Surrogate-model predictions

monoclinic HfO2 in P21/c, Sr on Hf's site next to interstitial vanadium (V, which isn't a vacancy) by ML-predicted hybrid DFT (HSE06) (remark: shallow levels aren't counted) -> (+3/+1) defect level above the top of the valence band 0.46 eV
α-quartz SiO2 in P3221, Be on Si's site next to interstitial Be by estimated hybrid DFT (HSE06) -> association energy (positive if bound) for neutral pair from neutral constituents 9.37 eV
zinc-blende SiC, As<sub>Si</sub>-H<sub>i</sub> by surrogate hybrid DFT (HSE06) -> association energy (positive if bound) for (As<sub>Si</sub>-H<sub>i</sub>)<sup>+2</sup> from As<sub>Si</sub><sup>+1</sup> + H<sub>i</sub><sup>+1</sup> -0.42 eV
wurtzite GaN, F<sub>N</sub>-O<sub>i</sub> by ML-estimated hybrid DFT (HSE06) -> association energy (positive if bound) for (F<sub>N</sub>-O<sub>i</sub>)<sup>0</sup> from F<sub>N</sub><sup>+2</sup> + O<sub>i</sub><sup>-2</sup> 4.31 eV
cubic BN, C<sub>N</sub>-Na<sub>B</sub> by surrogate hybrid DFT (HSE06) (remark: shallow levels aren't counted) -> (-2/-3) defect level below the bottom of the conduction band 1.71 eV
diamond-cubic Ge in Fd-3m, vacancy of Ge next to interstitial N by estimated hybrid DFT (HSE06) (remark: shallow levels aren't counted) -> (+1/0) defect level above the top of the valence band 0.04 eV
rutile SnO<sub>2</sub> in P4<sub>2</sub>/mnm, Ca<sub>Sn</sub>-Ni<sub>i</sub> by ML-estimated hybrid DFT (HSE06) -> association energy (positive if bound) for Fermi level in the middle of the gap 2.6 eV
cubic InP in F-43m, Cd<sub>In</sub>-Cu<sub>i</sub> by surrogate hybrid DFT (HSE06) -> association energy (positive if bound) for neutral pair from neutral constituents 1.83 eV
2H-AlN, O<sub>N</sub>-Cr<sub>i</sub> by ML-predicted hybrid DFT (HSE06) (remark: shallow levels aren't counted) -> (+1/0) defect level above the top of the valence band 4.46 eV
α-Al<sub>2</sub>O<sub>3</sub>, As<sub>Al</sub>-Be<sub>i</sub> by ML-hybrid DFT (HSE06) (remark: shallow levels aren't counted) -> (-2/-3) defect level above the top of the valence band 7.93 eV
diamond cubic Si, Ag<sub>Si</sub>-Zn<sub>Si</sub> by ML-hybrid DFT (HSE06) -> association energy (positive if bound) for Fermi level at the conduction band minimum 0.8 eV
cubic Y<sub>2</sub>O<sub>3</sub> in Ia-3, Mo<sub>Y</sub>-Zr<sub>Y</sub> by ML-hybrid DFT (HSE06) -> association energy (positive if bound) for (Mo<sub>Y</sub>-Zr<sub>Y</sub>)<sup>0</sup> from Mo<sub>Y</sub><sup>-1</sup> + Zr<sub>Y</sub><sup>+1</sup> 0.53 eV
rhombohedral AlLaO<sub>3</sub>, As<sub>La</sub>-Ta<sub>La</sub> by estimated hybrid DFT (HSE06) -> association energy (positive if bound) for (As<sub>La</sub>-Ta<sub>La</sub>)<sup>+2</sup> from As<sub>La</sub><sup>0</sup> + Ta<sub>La</sub><sup>+2</sup> 0.57 eV
MgO in Fm-3m, C<sub>O</sub>-Li<sub>i</sub> by ML-predicted hybrid DFT (HSE06) (remark: shallow levels aren't counted) -> (+1/0) defect level above the top of the valence band 2.84 eV
zinc-blende CdTe in F-43m, F on Te's site next to Li on Cd's site by ML-predicted hybrid DFT (HSE06) -> association energy (positive if bound) for (F<sub>Te</sub>-Li<sub>Cd</sub>)<sup>0</sup> from F<sub>Te</sub><sup>+1</sup> + Li<sub>Cd</sub><sup>-1</sup> 0.73 eV
β-Ga<sub>2</sub>O<sub>3</sub> in C2/m, Cu–vacancy pair moving on the Ga sublattice, charge state -5 by surrogate DFT (r2SCAN) -> migration barrier 1.77 eV